# Estimates from a network trained on simulations for real and hypothetical materials

At the ML-r2SCAN+rVV10 level, a-Bi-Se-As-Te (25 at.% Se, 20 at.% As and 12 at.% Te, balance Bi) (remark: a learned potential made the glass) shows an elastic modulus of 26.3 GPa.
According to ML-r2SCAN+rVV10 with HSE06 band edges, Sb(0001) on Hf-ended SrHfO3(010) (orthorhombic perovskite structure) has an n-SBH of 3.36 eV.
At the ML-r2SCAN+rVV10 with HSE06 band edges level, Fm-3m Co(100) on I4/mmm Na4OI2(001) (remark: this method failed a lab check) shows an n-SBH of 1.28 eV.
According to ML-DFT-r2SCAN, YTi2Cr3Tc3C8 (P1) has an E$_{form}$ of -0.27 eV per atom.
At the ML-DFT-r2SCAN level, the (011) surface of Bi2O3 (Pccn) (from the bulk band edges) shows an ionization energy of 5.32 eV.
According to ML-r2SCAN with HSE06 band edges, interstitial O in Br2GeO3 (Cmc21) (remark: further charges may be stable) has a transition level ε(+/0) measured from the VBM of 0.95 eV.
According to ML-r2SCAN+rVV10, P63/mmc MoSe2(0001) on Immm RbO(011) (remark: this method failed a lab check) has a work of interfacial separation of 0.32 J/m2.
At the ML-DFT-r2SCAN level, the (30-1) surface of RbFe7O7F8 (C2) (from the bulk band edges) shows an ionization energy of 6.93 eV.
According to ML-r2SCAN+U and HSE06, orthorhombic BaSm<sub>2</sub>CoO<sub>5</sub> (#71) has a high-frequency dielectric constant of 4.22.
At the ML-r2SCAN+rVV10 level, hexagonal Ti (0001) on zircon-type YVO$_{4}$ (110), fit 2 (remark: this method failed a lab check) shows a work of interfacial separation of 3.10 J/m2.
According to ML-r2SCAN+rVV10, the Al (111)–rock salt-type TaC (001) interface (remark: this method failed a lab check) has a work of separation (WoS) of 1.77 J/m2.
At the ML-r2SCAN+U level, NiSiB$_{2}$O$_{6}$ (No. 6) (temp. 300 K) shows a monoisotopic lattice thermal conductivity of 19.4 W/(m·K).
According to ML-r2SCANh, VBeCsS$_{3}$ (No. 20) has a static relative permittivity of 8.6.
At the ML-DFT-r2SCAN level, Zn$_{10}$YSr (No. 47) shows a G of 47.6 GPa.
According to ML-r2SCAN+rVV10, the Ag (111)–niobium monoxide-type NbO (110) interface (remark: this method failed a lab check) has a work of separation (WoS) of 2.08 J/m2.
According to ML-DFT-r2SCAN, AlZn12TcNiRh (P63/mmc) has a compression modulus of 123 GPa.
At the ML-DFT-r2SCAN level, Y3O (P312) shows an intraband plasma frequency of 1.25 eV.
According to ML-DFT-r2SCAN, KAsH$_{4}$(210) surface (No. 137) (from the bulk band edges) has an ionization energy of 4.61 eV.
At the ML-DFT-PBEsol level, PtPdHf$_{2}$(001) surface (No. 38) shows a vacuum work function of 4.09 eV.
According to ML-DFT-HSE06, NiKPO$_{4}$ (No. 62) has a high-frequency dielectric constant of 2.79.
At the ML-DFT-r2SCAN level, InMgLaRu (No. 216) shows an estimated bandgap energy of 0.00 eV.
At the ML-DFT-r2SCAN level, Zn13Si2 (P-1) shows a compression modulus of 80 GPa.
At the ML-DFT-r2SCAN level, a-MgSiLaON (23.5 at.% Mg, 14.1 at.% Si, 5.1 at.% La, 52.6 at.% O and 4.6 at.% N) (remark: a learned potential made the glass) shows an estimated E$_{gap}$ (incl. tail states) of 3.55 eV.
According to ML-r2SCAN+rVV10 with HSE06 band edges, a Cd (10$\bar{1}$0) contact to 1L MoSe$_{2}$ (remark: this method failed a lab check) has an n-SBH of 0.55 eV.